## BaZnO2(01-12) (P3_121)/LaCuO2(01-12) (R-3m) interface
ML-r2SCAN+rVV10 with HSE06 band edges results
valence band step from LaCuO2 to BaZnO2: -0.69 eV